Surrogate-model predictions

With surrogate r2SCAN+rVV10, we obtain for Zr-terminated CaZrO3(010) covered by Au(111) (remark: this method failed a lab check: a work of adhesion's change between two substrates) a work of separation of 1 J/m².
Calculations on Os(10-10) [P6_3/mmc] grown on GaAs(100) [F-43m] with surrogate r2SCAN+rVV10 (remark: this method failed a lab check: work of separation) yield a work of separation of 3 J/m².
Calculations on ScB12(111) [Fm-3m] grown on PaN(111) [Fm-3m] with surrogate r2SCAN+rVV10 yield a work of separation of 5.4 J/m².
Calculations on I4/mmm WSi2(101) on P-3m1 TiSe2(0001) with surrogate r2SCAN+rVV10 yield a work of separation of 0.7 J/m².